# Machine-learning estimates

With ML-DFT-r2SCAN, we obtain for the AlGaAs2(001)/MoRh3 interface an interface energy of 0.60 J/m². Calculations on the (21-30) surface of Mg12Al2V2Cu3O21 (space group P63/mmc) (from the bulk band edges) with ML-DFT-r2SCAN yield an ionization energy of 3.68 eV. Calculations on SnLuSb3Si3O13 (space group P63) with ML-DFT-HSE06 yield a predicted band gap of 4.24 eV. With ML-DFT-r2SCAN, we obtain for Nb2 Ni4 Sc1 Zn4 (space group Immm) a plasma frequency of 3.37 eV. Calculations on P21/m ZrS3(001) on Pnma Sr2Sn(001) with ML-r2SCAN+rVV10 with HSE06 band edges yield a valence offset (film less substrate) of -1.61 eV. Calculations on I4/mmm WSi2(101) on Fm-3m Li3Sb(100) with ML-r2SCAN+rVV10 with HSE06 band edges (remark: this method failed a lab check) yield an electron barrier of 0.71 eV. Calculations on Mg on Al's site in Ga3AlO6 (space group P-1) with ML-DD-RSH-CAM (remark: further charges may be stable) yield a transition level above valence band (0/-1) of 1.96 eV. Calculations on cadmium interstitial migration in ordered CdS0.75Se0.25 (space group P-43m) (ion charge: 2, path: the easiest) with ML-HSE06 on a learned potential's paths yield a migration barrier of 0.59 eV. With ML-r2SCAN+rVV10, we obtain for the (001) surface of K2HoP2S7 (space group C2) (from the bulk band edges) (remark: 4f levels left out) an ionization energy of 4.91 eV. With ML-DFT-r2SCAN, we obtain for neutral V_Sr in Ni7 Sr2 (space group R-3m) (at the Sr-rich extreme) a formation energy of 1.47 eV. Calculations on O5 Ru1 Zn2 (space group C2/c) with ML-r2SCAN+U yield a shear modulus of 55 GPa. With ML-r2SCAN+rVV10 with HSE06 band edges, we obtain for F-43m GaN(110) on P63mc CdS(11-20) a valence offset (film less substrate) of -0.18 eV. With ML-DFT-r2SCAN, we obtain for Er3Si5 on BAs(110) an interface energy of 0.16 J/m². Calculations on F8 Mo1 V1 (space group Amm2) with ML-r2SCAN+U and HSE06 yield an electronic permittivity of 2.57. Calculations on the (013) Co2 O11 Se2 V2 surface (space group P2_1/m) with ML-r2SCAN+U yield an ionization energy of 6.51 eV. With ML-DFT-HSE06, we obtain for the (021) surface of Sr4RhSbO8 (space group Cmmm) (from the bulk band edges) an ionization energy of 3.91 eV. Calculations on a-Sb32Ge28P40 with ML-r2SCAN+rVV10 (remark: a learned potential made the glass) yield a density of 4.74 g/cm³. With ML-DFT-r2SCAN, we obtain for a dilute Ru dopant in fcc Cu a heat of solution from its element of 1.06 eV. With ML-DFT-HSE06, we obtain for the (001) Cl2 F4 Mo1 O2 Te1 surface (space group Cm) (from the bulk band edges) an ionization energy of 9.22 eV. With ML-DFT (LDA), we obtain for the (0001) surface of CuPtHg (space group R-3m) a surface energy of 0.73 J/m². With ML-DFT-r2SCAN, we obtain for crystalline Zr3ScN4 on SiO2 (remark: a learned potential made the glass; this method failed a lab check) an effective work function of 3.13 eV. With ML-r2SCAN+rVV10, we obtain for CaZrO3(001) with a VN(100) overlayer, fit 2 (remark: this method failed a lab check) a work of separation of 1.58 J/m². With ML-DFT-r2SCAN, we obtain for amorphous W57Fe32B11 (remark: a learned potential made the glass) a formation energy of 0.29 eV/atom. Calculations on Li1 N3 Ti2 (space group Pc) with ML-DFT-r2SCAN yield a predicted band gap of 0.98 eV. With ML-r2SCAN+rVV10, we obtain for amorphous H50B20N10Si20 at 2.170 g/cm³ (remark: a learned potential made the glass) a Young's modulus of 128 GPa. Calculations on the (100) P1 Se1 Y2 surface (space group P4_122) with ML-DFT-r2SCAN yield a work function of 2.80 eV. Calculations on BaY on Al2O3 with ML-DFT-r2SCAN (remark: a learned potential made the glass) yield a unrelaxed work of separation of 2.60 J/m². With ML-DFT-HSE06, we obtain for Eu on Zn's site in Zn2Sn2As3P (space group C2) (remark: further charges may be stable) a transition level above valence band (+1/0) of 0.26 eV. With ML-DFT-r2SCAN, we obtain for the (201) V1 Zn3 surface (space group P4/mmm) a work function of 4.22 eV. With ML-r2SCAN+rVV10, we obtain for ML WSi2N4 in contact with NbS2 a unrelaxed work of separation of 0.33 J/m². Calculations on the junction between In0.9375Al0.0625As0.875Sb0.125 and Ga0.6875In0.3125Sb, pseudomorphic on GaSb(001) with ML-HSE06+SOC (remark: this method failed a lab check) yield an electron barrier from the first layer into the second of 0.70 eV. With ML-DFT-HSE06, we obtain for F_O in N2 O3 Ti3 (space group Cmcm) (remark: further charges may be stable) a transition level above valence band (+1/0) of 2.84 eV.